ML estimates for known or invented materials (not simulated directly)

We ran ML-r2SCAN on BaVTeO6 (P-31c, No. 163) (remark: without LO-TO splitting) and found that its top optical phonon is 714 cm⁻¹.
We ran ML-r2SCAN+rVV10 on ZrSeTe2 (P21/m, No. 11) (remark: without LO-TO splitting) and found that its top optical phonon is 249 cm⁻¹.
We ran ML-r2SCAN+rVV10 on K2Ca3In6P7Pt (P-1) (remark: without LO-TO splitting) and found that its top optical phonon is 324 cm⁻¹.
When ZrV2Si4 (I4/mmm, No. 139) is calculated with ML-r2SCAN (remark: without LO-TO splitting), the top optical phonon is 470 cm⁻¹.
We ran ML-r2SCAN+rVV10 on Rb5MnCl3F14 (I4/mmm) (remark: without LO-TO splitting) and found that its top optical phonon is 698 cm⁻¹.
When K2SbO2(PaO4) (Pnma, No. 62) is calculated with ML-r2SCAN (remark: without LO-TO splitting), the top optical phonon is 840 cm⁻¹.
When BiF3 (R-3c, No. 167) is calculated with ML-r2SCAN (remark: without LO-TO splitting), the top optical phonon is 464 cm⁻¹.
We ran ML-r2SCAN+U on Ti3CrAg3HO9 (P-4, No. 81) (remark: without LO-TO splitting) and found that its top optical phonon is 1473 cm⁻¹.